compound & symmetry & method & logarithmic derivative of the magnetic moment with respect to volume \\
\hline
Ca2GeRuO6 & P21/c & ML-r2SCAN meta-GGA & 0.14 \\
orthorhombic SnCrSe$_2$O$_7$ & No. 62 & ML-r²SCAN+U & 0.04 \\
orthorhombic LiMnNiSn & No. 47 & ML-r2SCAN meta-GGA & 0.53 \\
tetragonal YV$_2$PtN & No. 123 & ML-r2SCAN meta-GGA & 1.51 \\